Output of a DFT surrogate for possibly hypothetical materials (not simulated directly)

We ran ML-r²SCAN+rVV10 on amorphous Al<sub>2</sub>O<sub>3</sub>-Nb<sub>2</sub>O<sub>5</sub>-Y<sub>2</sub>O<sub>3</sub> (33 mol% Nb<sub>2</sub>O<sub>5</sub> and 24 mol% Y<sub>2</sub>O<sub>3</sub>, balance Al<sub>2</sub>O<sub>3</sub>) (remark: a learned potential made the glass) and found that its density is 4.38 g/cm^3. When I41md NbAs(001) on P-43m Cu3NbS4(100) is calculated with ML-r²SCAN+rVV10 (remark: this method failed a lab check), the work of separation W<sub>sep</sub> is 2.24 J/m^2. We ran ML-HSE06 + spin-orbit coupling on the GaN/In<sub>0.1875</sub>Al<sub>0.25</sub>Ga<sub>0.5625</sub>N heterojunction on Cd<sub>0.25</sub>Zn<sub>0.75</sub>O(10−10) (remark: this method failed a lab check) and found that its conduction band offset (In<sub>0.1875</sub>Al<sub>0.25</sub>Ga<sub>0.5625</sub>N relative to GaN) is -0.10 eV. We ran ML-r²SCAN on Sc<sub>3</sub>YO<sub>6</sub> (space group Ia-3, cubic) and found that its ε<sub>∞</sub> (r2SCAN) is 4.18. When C<sub>11</sub>H<sub>15</sub>NO<sub>5</sub> (space group P-1, triclinic) is calculated with ML-r²SCAN, the ε<sub>∞</sub> (r2SCAN) is 2.69. We ran ML-r²SCAN with HSE06 band edges on a Ni<sub>i</sub> center in calcium sulfate (space group Cmcm, orthorhombic) (in the growth that favours it most) (remark: further charges may be stable) and found that its defect formation energy E^f for a mid-gap Fermi level is 3.13 eV. When amorphous As82Sr18 oxynitride with 9% N is calculated with ML-r²SCAN (remark: a learned potential made the glass), the per-atom formation energy is -1.94 eV per atom. We ran ML-HSE06 on Bi<sub>2</sub>Ba<sub>3</sub>TeO<sub>9</sub> (space group P-3c1, trigonal) and found that its electronic dielectric constant is 4.73.